Calculated results with some random noise added

- HfO2 [Pca21], W_Hf substitution: approximate HSE06 (remark: some electrons of W_Hf(-4) may be the host's own; some electrons of W_Hf(-6) may be the host's own; W_Hf(-6) may not be converged; the host may rearrange around W_Hf(-6)) (-4/-6) level measured from the valence band maximum 5.38 eV